Machine-learning estimates, not calculations

formula & theory & remark & work of separation [J/m²] \\
\hline
CrSi2-type NbGe$_{2}$(10-11) deposited on tetragonal TaO$_{2}$(100) & surrogate r2SCAN+rVV10 & - & 1.86 \\
tetragonal Ti$_{3}$Ge(110) deposited on cubic PdCu$_{3}$(110) & surrogate r2SCAN+rVV10 & - & 3.58 \\
Fm-3m InTe(111) on P-3m1 ZrS2(0001) & surrogate r2SCAN+rVV10 & this method failed a lab check: work of separation & 0.42 \\
α-V$_{3}$S(110) deposited on tetragonal TaP(001) & surrogate r2SCAN+rVV10 & - & 4.03 \\
Pm-3m YPd3(100) on P63/mmc LaSeF(10-14) & surrogate r2SCAN+rVV10 & this method failed a lab check: work of separation & 1.68 \\
cubic HfB$_{12}$(110) deposited on monoclinic ScTaO$_{4}$(110) & surrogate r2SCAN+rVV10 & this method failed a lab check: work of separation & 2.22 \\
cubic LaRh$_{2}$(110) deposited on orthorhombic YF$_{3}$(010) & surrogate r2SCAN+rVV10 & this method failed a lab check: work of separation & 0.73 \\
R-3m Pt2Te3(0001) on R-3m RbTmS2(0001) & surrogate r2SCAN+rVV10 & this method failed a lab check: work of separation & 0.29 \\